Properties predicted by machine learning (not simulated directly):

We ran ML-HSE06+D3 on monoclinic Y12In11AlS36 in Pm, #6 and found that its average volume per atom is 23.8 Å³/atom.